These calculated values have been blurred a little, so none is exact

{"formula": "Hf0.5Zr0.5O2 in hafnia's polar orthorhombic form, with Hf and Zr in alternate (001) planes", "case": "tungsten in place of one hafnium atom", "xc": "approximate HSE06", "transition level above valence band (+2/+1) [eV]": 3.56}